These calculated values have been blurred a little, so none is exact.

For the N_O–Y_Hf center in hafnon (hafnium(IV) silicate), the binding energy (isolated defects minus complex) for N_O^{0} + Y_Hf^{1-} → (N_O-Y_Hf)^{1-} at the approximate r2SCAN meta-GGA level of theory is about -0.25 eV.
At the approximate HSE06 with spin–orbit coupling level, the E_c(second layer) - E_c(first layer) for ZnS0.625Te0.375/Zn0.8125Cd0.1875S0.5625Se0.4375 on GaAs(110) is about 0.0 eV.
Result for Mg in place of Al or In at the interface of In0.5Al0.5As on InP(001) (1.43×10¹⁴ per cm²), approximate r2SCAN meta-GGA level, site energy when replacing aluminum in the interior of In0.5Al0.5As, with the main interface site taken as zero: about -0.03 eV.
For reference, the approximate r2SCAN meta-GGA migration energy in the (0 0 1) plane for vacancy-mediated silicon diffusion on the titanium sublattice in hcp titanium (P6_3/mmc) is 1.21 eV.
Approximate HSE06 hybrid DFT puts the metastable (0/1−) charge transition level below the CBM for the Ge_Al–N_O center in alpha-aluminum(III) oxide at 1.45 eV.
For the Si_Ga–Zr_Ga center in beta-gallium sesquioxide, the E(d = 4.47 Å) − E(nearest pair) for q = +2 (lowest found) at the approximate r2SCAN meta-GGA level of theory is about -0.09 eV.
The segregation energy relative to bulk germanium that approximate r2SCAN meta-GGA assigns to Se_Ge or Se_Si at the Si0.5Ge0.5/Ge(001) heterointerface (1.55×10¹⁴ cm⁻²) (remark: the alloy is an ordered stand-in) is about -0.19 eV.
We report the approximate HSE06 hybrid DFT binding energy (isolated defects minus complex) for Fermi level at the host's own trapped hole's level for the Ti_Hf–V_O center in monoclinic hafnium(IV) oxide as 0.12 eV.
The value we adopt for the approximate HSE06 hybrid DFT metastable (1−/2−) charge transition level above the VBM of the Sc_Ti–Sc_Ti center in tetragonal strontium titanium trioxide (I4/mcm) (remark: sensitive to the host's soft mode; the perfect host can distort, which the reference lacks) is 0.4 eV.
